ML-r2SCAN+rVV10 predicts that Ni(001) deposited on Mo-terminated MoC(0001) (remark: this method failed a lab check) has a work of separation W_sep of 5.24 J/m^2.
ML-r2SCAN gives Li2Pt3Ag4 (C2/m) a predicted bandgap of 0.00 eV.
ML-r2SCAN+rVV10 gives CsLiZn12Al2 (#38) a formation energy from the elements of -0.03 eV/atom.
ML-r2SCAN gives the (31-1) face of SrCa(CO3)2 (#15) (from the bulk band edges) an ionization potential (IP) of 6.45 eV.